NaBr(100)/Si2N2O(010) interface by ML-r²SCAN+rVV10 → closest atomic contact across the interface 2.31 angstrom
P4/mmm TiAl(001) on Pca21 CoAsS(100), fit 2 by ML-r²SCAN+rVV10 → closest atomic contact across the interface 2.34 angstrom
Al(100)/BaSb2O6(10-12) interface by ML-r²SCAN+rVV10 → closest atomic contact across the interface 1.77 angstrom
LaRh2(110)/PdC(011) [Immm] interface by ML-r²SCAN+rVV10 → closest atomic contact across the interface 2.14 angstrom